Machine-learning estimates, not calculations

When a nearest-neighbor pair of substitutional Sn on the Al sublattice and a Ga_Al substitution in α-Al2O3 is calculated with ML-estimated HSE06 (remark: shallow levels aren't counted), the transition level for -1/-3 relative to the VBM is 7.68 eV.
We ran ML-HSE06 on the W_Mo-Zn_Mo pair in bulk 2H-MoS2 and found that its binding energy of the pair in charge state -1 is 0 eV.
When a Mg_Si substitution beside a Ba_Si substitution in 4H-SiC in P63mc is calculated with ML-estimated HSE06, the fixed-charge binding energy for Ba_Si(0) + Mg_Si(-1) → Ba_Si–Mg_Si(-1) is 1 eV.
When Al at a site normally held by Zn next to Re occupying one Zn site in wurtzite ZnO is calculated with estimated HSE06, the binding energy (attraction positive) for Al_Zn(+1) + Re_Zn(+3) → Al_Zn–Re_Zn(+4) is -1.42 eV.
We ran ML-HSE06 on the Si interstitial next to P at a site normally held by Si in α-quartz SiO2 and found that its energy gain upon P_Si(-1) + Si_i(0) → P_Si–Si_i(-1) is 2.58 eV.
When scandium replacing a hafnium atom paired with a potassium atom at an interstitial site in monoclinic HfO2 is calculated with ML-HSE06, the binding energy (positive if they attract) (between neutral defects) is 5.56 eV.
When one Ni atom in an interstitial position directly beside a single Zn atom replacing Ga in wurtzite GaN in P63mc is calculated with surrogate HSE06, the binding energy of the -1 complex is 0.34 eV.
When Be on Sn's site next to Cl on O's site in litharge-type SnO is calculated with surrogate HSE06, the fixed-charge binding energy (q = -1) is 1.07 eV.
We ran estimated HSE06 on the nearest-neighbour pair of an extra Cl atom between lattice sites and the Zr-on-Be substitution in wurtzite BeO (remark: shallow levels aren't counted) and found that its location of ε(-3/-5) above the valence band edge is 9.36 eV.
We ran ML-estimated HSE06 on Re on Sn's site next to interstitial Fe in rutile SnO2 in P42/mnm and found that its pair binding energy at total charge +1 is 0.37 eV.
When Ba replacing a Zr atom paired with Zn at a Zr site in monoclinic ZrO2 in P21/c is calculated with ML-HSE06, the complex binding energy for total charge -2 is 1.69 eV.
When N occupying one O site immediately neighbouring substitutional In on the Sc site in bixbyite Sc2O3 is calculated with estimated HSE06 (remark: shallow levels aren't counted), the transition level for +2/0 relative to the VBM is 1.87 eV.
When the Si_Zr-Sr_Hf pair in Hf0.5Zr0.5O2 in hafnia's polar orthorhombic form, with Hf and Zr in alternate (001) planes is calculated with ML-HSE06, the neutral-state association energy is 1.54 eV.
When the Ti_In substitutional defect with the Mo-on-In substitution as its nearest neighbour in zinc-blende InP is calculated with estimated HSE06 (remark: shallow levels aren't counted), the transition level above valence band (+2/+1) is 0.73 eV.
When a C atom occupying an Al site paired with a Ca_Al substitution in rhombohedral LaAlO3 in R-3c is calculated with ML-estimated HSE06 (remark: shallow levels aren't counted), the transition level below conduction band (-2/-3) is 0.02 eV.
We ran surrogate HSE06 on the As_B-O_N pair in BN in F-43m (remark: shallow levels aren't counted) and found that its location of ε(+1/-1) above the valence band edge is 4.43 eV.